Compound & Space group & Functional & Bulk modulus B [GPa] \\
\hline
Ba3NbSn2As5O22 & Cm & ML-r2SCAN & 65 \\
Zr2ZnIn & P4/mmm & ML-r2SCAN & 103 \\